Machine-learning estimates, not calculations

ML-predicted r²SCAN+rVV10 run on hexagonal Tm(10-10) on top of monoclinic GdTaO4(001) (remark: this method failed a lab check: work of separation) finished: W_sep = 2.25 J/m^2
ML-predicted r²SCAN+rVV10 run on orthorhombic CrB4(100) on top of cubic Mo(110) finished: W_sep = 5.95 J/m^2
ML-predicted r²SCAN+rVV10 run on orthorhombic Ni3B(010) on top of cubic Co(100) finished: W_sep = 4.94 J/m^2
ML-predicted r²SCAN+rVV10 run on tetragonal HfH2(101) on top of tetragonal TiAl3(112) finished: W_sep = 2.55 J/m^2
ML-predicted r²SCAN+rVV10 run on trigonal Ba5Ta4O15(0001) on top of trigonal BaZnO2(0001) finished: W_sep = 1.22 J/m^2
ML-predicted r²SCAN+rVV10 run on orthorhombic SrZrO3(101) on top of cubic ZnSe(100) finished: W_sep = 1.16 J/m^2
ML-predicted r²SCAN+rVV10 run on tetragonal IrO2(101) on top of hexagonal Ti(10-11) finished: W_sep = 6.87 J/m^2
ML-predicted r²SCAN+rVV10 run on R-3m Pt3Te4(0001) on R-3m MgCN2(01-12) (remark: this method failed a lab check: work of separation) finished: W_sep = 0.3 J/m^2
ML-predicted r²SCAN+rVV10 run on cubic ScAl3(100) on top of cubic CsAu(110) (remark: this method failed a lab check: work of separation) finished: W_sep = 1.34 J/m^2
ML-predicted r²SCAN+rVV10 run on cubic TiIr3(111) on top of orthorhombic SrCaGe(001) (remark: this method failed a lab check: work of separation) finished: W_sep = 2.46 J/m^2
ML-predicted r²SCAN+rVV10 run on orthorhombic NbB(010) on top of hexagonal Ti2InN(0001) finished: W_sep = 4.47 J/m^2
ML-predicted r²SCAN+rVV10 run on orthorhombic BiVO4(010) on top of rhombohedral ZnPdF6(01-12) finished: W_sep = 0.71 J/m^2
ML-predicted r²SCAN+rVV10 run on monoclinic Zn3Mo2O9(001) on top of orthorhombic Ag2BaSnS4(010) finished: W_sep = 1.02 J/m^2
ML-predicted r²SCAN+rVV10 run on hexagonal Ru(10-10) on top of tetragonal GeO2(101) (remark: this method failed a lab check: work of separation) finished: W_sep = 2.64 J/m^2
ML-predicted r²SCAN+rVV10 run on Pnma ZrPtGe(001) on Pnma YCuS2(001) (remark: this method failed a lab check: work of separation) finished: W_sep = 1.16 J/m^2
ML-predicted r²SCAN+rVV10 run on hexagonal MoP(10-11) on top of rhombohedral Ga2O3(0001) (remark: this method failed a lab check: work of separation) finished: W_sep = 1.53 J/m^2
ML-predicted r²SCAN+rVV10 run on tetragonal SrZnF4(001) on top of monoclinic NiWO4(120) finished: W_sep = 1.05 J/m^2
ML-predicted r²SCAN+rVV10 run on hexagonal YCu5(11-21) on top of cubic SmRh(111) finished: W_sep = 3.19 J/m^2
ML-predicted r²SCAN+rVV10 run on hexagonal TaB2(0001) on top of cubic CoSi2(110) finished: W_sep = 4.94 J/m^2
ML-predicted r²SCAN+rVV10 run on Na(110)/TiAl-ended Ti3AlN(111) (antiperovskite structure) (remark: this method has passed no lab check, and failed one on pairs that react) finished: W_sep = 1.23 J/m^2
ML-predicted r²SCAN+rVV10 run on cubic ZrRu(110) on top of cubic YMg(110) finished: W_sep = 2.93 J/m^2
ML-predicted r²SCAN+rVV10 run on Pb(001) on B-ended ReB2(0001) (rhenium diboride structure) (remark: this method has passed no lab check, and failed one on pairs that react) finished: W_sep = 0.92 J/m^2
ML-predicted r²SCAN+rVV10 run on P-3m1 Ta2C(01-11) on P21/c LaTaO4(100) (remark: this method failed a lab check: work of separation) finished: W_sep = 1.47 J/m^2
ML-predicted r²SCAN+rVV10 run on hexagonal YSi2(11-20) on top of cubic V3Ge(100) finished: W_sep = 2.95 J/m^2